Estimated by a model fitted to DFT

According to surrogate r²SCAN+rVV10, orthorhombic Pd2B(110)/rhombohedral LiPb(11-20) has a work of separation (WoS) of 1.8 J/m².
At the surrogate r²SCAN+rVV10 level, orthorhombic MgGeN2(120)/monoclinic BiVO4(110) shows a work of separation (WoS) of 1.5 J/m².
At the surrogate r²SCAN+rVV10 level, bcc Nb(100)/hexagonal Ru(10-11) shows a work of separation (WoS) of 5.2 J/m².
According to surrogate r²SCAN+rVV10, fcc Ag(100)/4H-CdBr2(0001) [4H polytype] (remark: this method failed a lab check: work of separation) has a work of separation (WoS) of 0.4 J/m².